# Machine-learning estimates for known or invented materials (not first-principles results)

formula; space group; theory; hole eff. mass [m₀]
GaThY₃GeO₁₀; I4₁/amd; ML-r2SCAN+rVV10; 2.33
MnLa₂GeO₆; Pc; ML-r2SCAN+U; 4.9
Mg₂PCl; R3̄m; ML-r2SCAN+rVV10; 1.20
Na₄Rb₃KCs₄As₄; R3m; ML-r2SCAN+rVV10; 2.80